ML-DFT-r2SCAN gives Cu/Tm site exchange in Tm₆Cu₂N (P2₁/c, no. 14) (charge: 0) a ΔE for site exchange of a nearby atom pair of 2.79 eV.

ML-DFT-r2SCAN predicts that a pair of Al_In and In_Al antisite defects in YScInAl (No. 216) (charge: 0) has a ΔE for site exchange of a nearby atom pair of -0.07 eV.

ML-DFT-r2SCAN gives a pair of Cs_Te and Te_Cs antisite defects in Cs2Te (No. 62) (charge: 0) a ΔE for site exchange of a nearby atom pair of 3.42 eV.

ML-DFT-r2SCAN gives a pair of Pd_Ge and Ge_Pd antisite defects in Ca2Ni7Sn3Ge4Pd10 (No. 139) (charge: 0) a ΔE for site exchange of a nearby atom pair of 1.37 eV.

ML-DFT-r2SCAN gives Ru and Cr on each other's sites in CrRu3 (P4/mmm) (charge: 0) a ΔE for site exchange of a nearby atom pair of -0.08 eV.

ML-DFT-r2SCAN predicts that a pair of Zn_Pd and Pd_Zn antisite defects in PdZn (No. 62) (charge: 0) has a ΔE for site exchange of a nearby atom pair of 1.23 eV.

ML-DFT-r2SCAN predicts that a pair of P_Al and Al_P antisite defects in SrAl(PO4)2 (No. 164) (charge: 0) has a ΔE for site exchange of a nearby atom pair of 2.72 eV.

ML-r2SCAN+rVV10 predicts that a pair of Sn_Nb and Nb_Sn antisite defects in Sn2NbSe6 (No. 12) (charge: 0) has a ΔE for site exchange of a nearby atom pair of 0.36 eV.

ML-DFT-r2SCAN gives a pair of Ba_Bi and Bi_Ba antisite defects in Ba5Cr2Bi2SeO7 (No. 7) (charge: 0) a ΔE for site exchange of a nearby atom pair of 3.32 eV.

ML-DFT-r2SCAN gives a pair of Ba_Br and Br_Ba antisite defects in BaRa3V4Br4O12 (No. 62) (charge: 0) a ΔE for site exchange of a nearby atom pair of 4.09 eV.

ML-DFT-r2SCAN gives V and As on each other's sites in V6GaAs (Pm-3) (charge: 0) a ΔE for site exchange of a nearby atom pair of 1.10 eV.

ML-DFT-r2SCAN gives a pair of Sc_Sr and Sr_Sc antisite defects in Sr8La5Sc2F5 (No. 35) (charge: 0) a ΔE for site exchange of a nearby atom pair of 0.46 eV.